Approximate values from a learned model for known or invented materials (not first-principles results)

When Ca2MgO3 in Cmc21 is calculated with ML-hybrid DFT (HSE06), the predicted electronic band gap is 4.9 eV. We ran ML-hybrid DFT (HSE06) on Li4SnSb4Pb7O24 in R3 and found that its predicted electronic band gap is 2.1 eV. We ran ML-hybrid DFT (HSE06) on Sc2Hf5O13 in R3 and found that its predicted electronic band gap is 5.9 eV. We ran ML-hybrid DFT (HSE06) on PbPa2F11 in Ibam and found that its predicted electronic band gap is 0.0 eV. When Na2Co2WO6 in P1 is calculated with ML-hybrid DFT (HSE06), the predicted electronic band gap is 3.3 eV. We ran ML-hybrid DFT (HSE06) on LaTiNbO6 in P-31c and found that its predicted electronic band gap is 5.0 eV. We ran ML-hybrid DFT (HSE06) on LiNdW2O8 in I-4 (remark: 4f levels left out) and found that its predicted electronic band gap is 5.6 eV. When K2PbYbCl6 in Fm-3m is calculated with ML-hybrid DFT (HSE06), the predicted electronic band gap is 2.4 eV. We ran ML-hybrid DFT (HSE06) on Cu3Hg2F12·12H2O in P-1 and found that its predicted electronic band gap is 4.3 eV. We ran ML-hybrid DFT (HSE06) on Bi2NiZrS5 in P4/mmm and found that its predicted electronic band gap is 0.0 eV. We ran ML-hybrid DFT (HSE06) on Ag2MgSiTeS3 in Cm and found that its predicted electronic band gap is 1.9 eV. We ran ML-hybrid DFT (HSE06) on In3GaAg8Te3Se7 in R3m and found that its predicted electronic band gap is 0.5 eV. When FrSnI3 in Pm-3m is calculated with ML-hybrid DFT (HSE06), the predicted electronic band gap is 0.6 eV. We ran ML-hybrid DFT (HSE06) on BaPbZr2(BO3)4 in P-1 and found that its predicted electronic band gap is 5.6 eV. When MgTi8SnC4N6 in P-4m2 is calculated with ML-hybrid DFT (HSE06), the predicted electronic band gap is 0.0 eV. We ran ML-hybrid DFT (HSE06) on Sc2NiGe2Te2MoPt in P21/c and found that its predicted electronic band gap is 0.0 eV. When H15C15NO in C2 is calculated with ML-DD-r2SCANH with spin-orbit coupling, the predicted electronic band gap is 5.9 eV. We ran ML-hybrid DFT (HSE06) on Sb2AlSe in Cmcm and found that its predicted electronic band gap is 0.0 eV. When MgZr2O5 in Cmcm is calculated with ML-hybrid DFT (HSE06), the predicted electronic band gap is 6.1 eV. We ran ML-hybrid DFT (HSE06) on Gd2SnO5 in Cmcm and found that its predicted electronic band gap is 4.3 eV. When Co2SbN in Pmmn is calculated with ML-hybrid DFT (HSE06), the predicted electronic band gap is 0.0 eV. We ran ML-hybrid DFT (HSE06) on ordered Cd0.6Hg0.4Se in I-4m2 and found that its predicted electronic band gap is 0.7 eV. We ran ML-hybrid DFT (HSE06) on Ca2BiCrO6 in P-1 and found that its predicted electronic band gap is 1.8 eV. When Rb5YO4 in Pbca is calculated with ML-hybrid DFT (HSE06), the predicted electronic band gap is 3.1 eV. When Rb3K3Se2S4 in P-62m is calculated with ML-hybrid DFT (HSE06), the predicted electronic band gap is 2.1 eV. We ran ML-hybrid DFT (HSE06) on Lu2BeO4 in Fd-3m and found that its predicted electronic band gap is 4.6 eV. We ran ML-hybrid DFT (HSE06) on LaSbTe3 in Pnma and found that its predicted electronic band gap is 0.9 eV. We ran ML-hybrid DFT (HSE06) on HfZrGe2F12 in R32 and found that its predicted electronic band gap is 6.2 eV. We ran ML-hybrid DFT (HSE06) on Fr3Mg2Cl2Br5 in P-1 and found that its predicted electronic band gap is 5.1 eV. When Pt4AuP in C2/c is calculated with ML-hybrid DFT (HSE06), the predicted electronic band gap is 0.0 eV. When Na5ScF8 in P4332 is calculated with ML-hybrid DFT (HSE06), the predicted electronic band gap is 8.9 eV. We ran ML-hybrid DFT (HSE06) on Li4Tl4Sn3S8O3 in I-4 and found that its predicted electronic band gap is 2.0 eV.